Wherever a method is named below, the value is a machine-learned estimate of what it would give, not a calculation or measurement. Some random noise has been added.

Surrogate HSE06 | Te on the As sublattice adjacent to Mg occupying one Ga site in InGaAs2 | neutral-pair binding energy | 1.47 eV
System: AgMg(110) on baddeleyite-type ZrO2(111) with a sheet density of 2.0e14 F atoms per cm² trapped beneath the film (remark: not checked against measurements); functional: surrogate r2SCAN; impurity-modified work of separation: 0.9 J/m².
Entry for a single Se2Sb2V defect in Si (remark: all defects neutral): surrogate HSE06 overall binding energy = 8.3 eV.
What does surrogate HSE06 give for the pairing energy (isolated neutral defects minus neutral pair, positive if bound) of the As_Mo substitutional defect in the first coordination shell of an adsorbed Ti atom in monolayer MoSe2? 4.0 eV.
For the interfacial work of separation (both surfaces relaxed, impurity retained by the one that binds it more strongly) for a layer of Au(111) on a substrate of K-ended KMgF3(001) (cubic perovskite structure) with Si at 0.92 monolayer coverage sandwiched between them (remark: this method failed a lab check: a work of adhesion's change between two substrates), the surrogate r2SCAN+rVV10 value is 0.31 J/m2.
In surrogate r2SCAN, the interface segregation energy associated with Na at an interstitial site at the SiGe(110) face beneath a layer of TiSi (remark: an idealized interface) is -0.8 eV.
As for Ag at an interstitial site in the interfacial region of Ca (fcc)/Si(001) (remark: an idealized interface), the best-site segregation energy (interface minus semiconductor interior) with surrogate r2SCAN comes out at -3.05 eV.
The predicted pairing energy (isolated neutral defects minus neutral pair, positive if bound) for substitutional Ru on the Si site directly beside an extra Nb atom between lattice sites in silicon, using surrogate HSE06, is 1.6 eV.
If surrogate HSE06 is used for the Zr-on-Al substitution paired with a single Au atom replacing Al at nearest-neighbour distance in wurtzite AlN (remark: all defects neutral), the resulting pairwise binding energy is about 4.4 eV.
